Rough figures, taken from calculations and perturbed at random

* α-quartz SiO2, P on the Si site beside Ga replacing a Si atom: approximate HSE06 binding energy (Fermi level at mid-gap) 1.59 eV
* α-Al2O3, F on O's site next to Hf on Al's site: approximate HSE06 fixed-charge binding energy for F_O(+1) + Hf_Al(-1) → F_O–Hf_Al(0) 1.37 eV
* zinc-blende InP, Be on the In site paired with a Be atom occupying an In site: approximate HSE06 (remark: the host may rearrange around Be_In–Be_In(0)) binding energy in the neutral charge state 0.5 eV
* zinc-blende GaAs (F-43m), nearest-neighbor pair of silicon substituting for gallium and a Mg_Ga substitution: approximate HSE06 binding energy in the neutral charge state 1.95 eV
* wurtzite AlN, Si on Al's site next to Zr on Al's site: approximate HSE06 binding energy for all-neutral constituents 0.72 eV
* HfZrO4 (Pc), C_O-Ga_Hf complex, an ordered alloy: approximate HSE06 neutral complex dissociation energy 4.34 eV
* hexagonal La2O3, aluminum in place of one lanthanum atom next to a silicon atom occupying a lanthanum site: approximate HSE06 energy gain upon Al_La(+1) + Si_La(+1) → Al_La–Si_La(+2) -0.17 eV
* 4H-SiC (P63mc), B on the C sublattice next to a single F interstitial: approximate HSE06 (remark: B_C–F_i(+4) may not be converged) binding energy (positive if they attract) (B_C(+1) + F_i(+1) + 2 h⁺ → B_C–F_i(+4)) 3.2 eV